Estimated by a model fitted to DFT

{"compound": "TaB2(0001)/ScPt(110)", "method": "ML-r²SCAN+rVV10", "work of separation per unit area [J m⁻²]": 3.86}
{"compound": "Pm-3m LaMg(110) on P-3m1 Ta2C(0001)", "method": "ML-r²SCAN+rVV10", "work of separation per unit area [J m⁻²]": 2.91}
{"compound": "cubic SrZrO3(110)/PtP2(110)", "method": "ML-r²SCAN+rVV10", "work of separation per unit area [J m⁻²]": 1.42}
{"compound": "V3B4(001)/TaO2(100)", "method": "ML-r²SCAN+rVV10", "work of separation per unit area [J m⁻²]": 3.29}
{"compound": "RbSmS2(10-14)/Mg3P2O8(011)", "method": "ML-r²SCAN+rVV10", "work of separation per unit area [J m⁻²]": 0.44}
{"compound": "BaSiN2(010)/SrO(100)", "method": "ML-r²SCAN+rVV10", "work of separation per unit area [J m⁻²]": 0.49}
{"compound": "Ag(111)/NiB(111)", "method": "ML-r²SCAN+rVV10", "work of separation per unit area [J m⁻²]": 2.34}
{"compound": "Ag2SiO3(001)/SnS2(0001)", "method": "ML-r²SCAN+rVV10", "work of separation per unit area [J m⁻²]": 0.42}
{"compound": "PrH2(111)/Th(100)", "method": "ML-r²SCAN+rVV10", "work of separation per unit area [J m⁻²]": 1.57}
{"compound": "TiS2(0001)/BeTe(110)", "method": "ML-r²SCAN+rVV10", "work of separation per unit area [J m⁻²]": 0.23}
{"compound": "Zr5Si3(10-10)/LaGaO3(100)", "method": "ML-r²SCAN+rVV10", "remark": "this method failed a lab check: work of separation", "work of separation per unit area [J m⁻²]": 2.99}
{"compound": "Co2AlSi2(01-11)/PdS2(001)", "method": "ML-r²SCAN+rVV10", "remark": "this method failed a lab check: work of separation", "work of separation per unit area [J m⁻²]": 0.96}
{"compound": "Pm-3m NbIr3(100) on Fm-3m ScS(100)", "method": "ML-r²SCAN+rVV10", "work of separation per unit area [J m⁻²]": 2.95}
{"compound": "YPd3(111)/K3Sb(0001)", "method": "ML-r²SCAN+rVV10", "remark": "this method failed a lab check: work of separation", "work of separation per unit area [J m⁻²]": 1.15}
{"compound": "Nb5N6(10-10)/Nb3Au(100)", "method": "ML-r²SCAN+rVV10", "work of separation per unit area [J m⁻²]": 4.75}
{"compound": "Mo3Si(111)/TiSe2(0001)", "method": "ML-r²SCAN+rVV10", "work of separation per unit area [J m⁻²]": 2.1}
{"compound": "R-3m Sb(01-15) on Pmmn Cu3Al(100)", "method": "ML-r²SCAN+rVV10", "work of separation per unit area [J m⁻²]": 1.37}
{"compound": "TiTc(111)/Ir(111)", "method": "ML-r²SCAN+rVV10", "work of separation per unit area [J m⁻²]": 5.13}
{"compound": "Fd-3m HfW2(110) on P4/mmm FeNi(001)", "method": "ML-r²SCAN+rVV10", "work of separation per unit area [J m⁻²]": 5.13}
{"compound": "TiGa3(101)/rhombohedral Al2O3(01-12)", "method": "ML-r²SCAN+rVV10", "remark": "this method failed a lab check: work of separation", "work of separation per unit area [J m⁻²]": 1.14}
{"compound": "PdGa(100)/Hf(10-10)", "method": "ML-r²SCAN+rVV10", "work of separation per unit area [J m⁻²]": 3.8}
{"compound": "Y4C5(100)/Co2FeSi(110)", "method": "ML-r²SCAN+rVV10", "work of separation per unit area [J m⁻²]": 2.04}
{"compound": "ThSiO4(110)/Y6WO12(01-12)", "method": "ML-r²SCAN+rVV10", "work of separation per unit area [J m⁻²]": 1.65}
{"compound": "MoB2(10-14)/Ba3Nb2O8(01-12)", "method": "ML-r²SCAN+rVV10", "remark": "this method failed a lab check: work of separation", "work of separation per unit area [J m⁻²]": 1.21}
{"compound": "Bi(0001)/K2PtCl6(111)", "method": "ML-r²SCAN+rVV10", "remark": "this method failed a lab check: work of separation", "work of separation per unit area [J m⁻²]": 0.32}
{"compound": "Pa-3 PdAs2(100) on Cmcm LaRh(001)", "method": "ML-r²SCAN+rVV10", "work of separation per unit area [J m⁻²]": 2.36}
{"compound": "CuAu(110)/CsF(100)", "method": "ML-r²SCAN+rVV10", "remark": "this method failed a lab check: work of separation", "work of separation per unit area [J m⁻²]": 0.32}
{"compound": "CuZn(110) on MoSi2(001) (molybdenum disilicide structure)", "method": "ML-r²SCAN+rVV10", "remark": "this method has passed no lab check, and failed one on pairs that react", "interface separation energy [J m⁻²]": 2.71}
{"compound": "Cmcm ScGe(010) on I4/mmm TaNi2(110)", "method": "ML-r²SCAN+rVV10", "work of separation per unit area [J m⁻²]": 3.2}
{"compound": "Fm-3m Pd(100) on Pnma SrHfO3(010)", "method": "ML-r²SCAN+rVV10", "remark": "this method failed a lab check: work of separation", "work of separation per unit area [J m⁻²]": 1.5}
{"compound": "FePt(101)/HgIn(10-14)", "method": "ML-r²SCAN+rVV10", "work of separation per unit area [J m⁻²]": 2.24}
{"compound": "Nd2O2Se(01-11)/Sr2NI(10-11)", "method": "ML-r²SCAN+rVV10", "work of separation per unit area [J m⁻²]": 0.72}